LaHf3ZnCr3 in C2/m / ML-DFT (r2SCAN) / mean imaginary part of the interband dielectric function from 800 to 2500 nm: 37.7